Estimates from a network trained on simulations for real and hypothetical materials

With ML-DFT (r2SCAN), we obtain for MgRh2Zn2Ga2 (R-3m) a luminous transmittance of a 10 nm thick film of 32.1 %.